Source of all values: a machine-learned model estimating the named method's output, not calculations or measurements. Some random noise has been added.

Note that the ML-estimated HSE06 pair binding strength (energy by which the neutral pair lies below its separate neutral constituents) for the S_As substitutional defect and one Ta atom in place of a host B atom on neighbouring sites in BAs (F-43m) is about 1.8 eV.
ML-estimated HSE06 puts the pair binding energy for a single Sr atom replacing Ga adjacent to a vacant Ga site in zinc-blende GaAs (remark: all defects neutral) at about 1.1 eV.
The ML-estimated HSE06 functional places the pair binding strength (energy by which the neutral pair lies below its separate neutral constituents) for Bi on the Mg sublattice next to an interstitial O atom in rock-salt MgO at 4.60 eV.
In this work, the binding energy for the 1NN complex of a single Te atom replacing O with substitutional S on the O site in TiO2 (I41/amd) (remark: all defects neutral) at the ML-estimated HSE06 level is 1.1 eV.
The ML-estimated HSE06 result for the association energy (energy released on pairing, with all species neutral) of Bi substituting for O with a single O vacancy as its nearest neighbour in Al2O3 (R-3c) is 4.7 eV.
The table lists the ML-estimated HSE06 pair binding strength (energy by which the neutral pair lies below its separate neutral constituents) for the Be monovacancy directly beside the Ba_Be substitutional defect in BeO (P63mc) as 2.2 eV.
With the ML-estimated HSE06 functional, the neutral-pair binding energy (positive when the pair is more stable than its separate neutral parts) for the Na interstitial immediately neighbouring the V_Se defect in bulk 2H-WSe2 works out to 1.7 eV.
The table lists the ML-estimated HSE06 pair binding energy for AlAs (F-43m) with Ge occupying one Al site sitting right next to Bi substituting for Al (remark: all defects neutral) as 0.5 eV.
The ML-estimated HSE06 number for the defect binding energy (pair and separate parts all uncharged, positive means bound) of a defect pair in θ-Al2O3 with As occupying one O site next to Mo at an interstitial site is 4.70 eV.
ML-estimated HSE06 puts the pair binding energy (neutral charge states, negative if unbound) for a single Zr atom replacing Hf adjacent to P occupying one Si site in HfSiO4 (I41/amd) at about 1.2 eV.
This section concerns the nearest-neighbour pair of Se substituting for O and the As_O substitutional defect in α-Al2O3 (remark: all defects neutral), whose pairwise binding energy in ML-estimated HSE06 is 0.64 eV.
For the complex binding energy (sum of the two neutral formation energies minus that of the neutral pair) of the S_O substitutional defect paired with the As_O substitutional defect at nearest-neighbour distance in MgO, ML-estimated HSE06 yields -0.5 eV.
The short answer is that the ML-estimated HSE06 pair binding energy (neutral charge states, negative if unbound) for the nearest-neighbour pair of Te at a site normally held by O and a single Pt interstitial in SnO2 is about 1.1 eV.
ML-estimated HSE06 pair binding energy for a pair of adjacent defects in GaN (P63mc) comprising Be at a site normally held by Ga and the Pt_i defect (remark: all defects neutral): 4.02 eV.
